Crystal  Space group  Functional  Remark  Result
orthorhombic AgNi4SiO2  Pmma  ML-r2SCAN  -  predicted bandgap 0.00 eV
MgHfCoRh  F-43m  ML-r2SCAN, quasi-harmonic to first order  -  direction-averaged linear expansion coefficient αL(300 K) computed with the r2SCAN functional 9.7 10⁻⁶/K
CdS (10-10) (P63mc) with an In6S7 (001) (P21/m) overlayer  -  ML-r2SCAN+rVV10  this method failed a lab check  work of separation 0.52 J/m²
InAs0.25P0.75–In0.3125Al0.3125Ga0.375As heterointerface, (110) orientation, at the in-plane lattice constant of AlAs0.5Sb0.5  -  ML-HSE06 + SOC  this method failed a lab check  Ev(InAs0.25P0.75) - Ev(In0.3125Al0.3125Ga0.375As) -0.19 eV
orthorhombic Cu5AlO3S(001) surface  Pca21  ML-RPBE  -  O adsorption energy (RPBE) 1.99 eV
tetragonal CoFe2Zn4  I4/mmm  ML-r2SCAN  -  plasma energy 3.82 eV
rhombohedral Sc2Ge6Te6CS4  R-3m  an ML model of a calculation of effective masses (r2SCAN on HSE06's structure, without spin-orbit coupling)  -  mean hole effective mass mh* 0.56 m0
SrTiO3–KTa0.25Sb0.75O3 heterointerface, (001) orientation, at the in-plane lattice constant of BaTiO3  -  an ML model of a dielectric-dependent hybrid + SOC  this method failed a lab check  Ev(SrTiO3) - Ev(KTa0.25Sb0.75O3) 0.77 eV
orthorhombic Cu14ZnGe(140) surface  Amm2  ML-r2SCAN  -  surface energy σ 1.42 J/m²
triclinic C10H17N3Te6  P-1  ML-r2SCAN+rVV10  -  predicted bandgap 0.82 eV
a-Si42As17Se41  -  ML-r2SCAN with HSE06's shift  a learned potential made the glass; this method failed a lab check  predicted Tauc-plot optical bandgap 1.90 eV
orthorhombic NaScSiO4  Pnma  ML-r2SCAN+rVV10  -  predicted bandgap 5.06 eV